Machine-learning estimates, not calculations

## zinc-blende GaSb, Hf_i in charge state +4
surrogate HSE06 results
migration barrier: 1.75 eV

## rock-salt MgO, Ge_Mg-H_i pair
surrogate HSE06 results
neutral binding energy: 1.65 eV

## zircon, ZrSiO4, nearest-neighbor pair of La substituting for Zr and B at a Zr site
estimated HSE06 results
remark: shallow levels aren't counted
transition level for -1/-2 relative to the VBM: 1.52 eV

## diamond-cubic Ge (space group Fd-3m), Fe at an interstitial site adjacent to an interstitial Cu atom
ML-HSE06 results
binding energy of the neutral pair: 0.25 eV

## C (space group Fd-3m), S_C substitution beside In replacing a C atom
estimated HSE06 results
E_B (neutral): 3.8 eV

## silicon, first-neighbour pair formed by a single Pt atom replacing Si and the Au_Si substitutional defect
ML-HSE06 results
binding energy of the 0 complex: 1.48 eV

## CuAu-I ordered InGaAs2 (space group P-4m2), single Cd atom replacing In next to Ta on the Ga sublattice, an ordered alloy
estimated HSE06 results
complex binding energy, Cd_In(-1) + Ta_Ga(+2) → Cd_In–Ta_Ga(+1): 0.52 eV

## polar orthorhombic HfO2, Al atom occupying a Hf site paired with interstitial Cr
ML-HSE06 results
binding energy at E_F = the host's own trapped hole's level: 1.32 eV

## GeO2 (space group P3121), vacancy-mediated I diffusion, α-quartz, on O's site, paired with a vacancy of O, charge +3
ML-estimated r2SCAN results
migration barrier: 2.92 eV

## crystalline InGaZnO4, with Ga and Zn ordered in rows, K on In's site next to Y on Zn's site
ML-predicted HSE06 results
remark: shallow levels aren't counted
position of the +1/0 level above the VBM: 0.69 eV

## bixbyite Y2O3, F on O's site next to interstitial Li
ML-HSE06 results
neutral binding energy: 0.9 eV

## wurtzite GaN, C_i defect and S occupying one N site side by side
ML-predicted HSE06 results
remark: shallow levels aren't counted
transition level above valence band (+1/0): 2.24 eV